## Mn₃CoNiPd₃ [P6/mmm]
ML-DFT (r2SCAN) results
predicted band gap including spin-orbit coupling: 0.00 eV